{"formula": "Pb2ZrTiO6", "sg": "R3m", "xc": "ML-HSE06", "remark": "without LO-TO splitting", "top zone-centre optical mode [cm-1]": 800}
{"formula": "As7 K3 Si8 Zn5", "sg": "#31", "xc": "ML-HSE06", "high-frequency relative permittivity": 9.3}
{"formula": "Ga1 S2 Tl1", "sg": "#140", "xc": "ML-r2SCAN", "remark": "without LO-TO splitting", "top zone-centre optical mode [cm-1]": 374}
{"formula": "Cs1 Np1 O6 W1", "sg": "#74", "xc": "ML-r2SCAN", "effective mass of electrons [mₑ]": 1.46}
{"formula": "HfBe3I7Cl2", "sg": "Ibam", "case": "at 300 K", "xc": "ML-r2SCAN+rVV10", "κ_lat without phonon-isotope scattering [W/mK]": 0.65}
{"formula": "Pd3 Se4 Tl2", "sg": "#69", "case": "at 300 K", "xc": "ML-r2SCAN+rVV10", "κ_lat without phonon-isotope scattering [W/mK]": 0.68}
{"formula": "BaHCl(001) (P4/nmm) on a GeS(001) (Pnma) substrate", "xc": "ML-r2SCAN+rVV10 with HSE06 band edges", "valence band discontinuity ΔEv (positive if higher in BaHCl) [eV]": -1.19}
{"formula": "Bi1 Sb3 Te6", "sg": "#166", "case": "Te-site F, in the growth that favours it most", "xc": "ML-r2SCAN+rVV10 with HSE06 band edges", "remark": "further charges may be stable", "defect formation enthalpy with the Fermi energy at midgap [eV]": 1.20}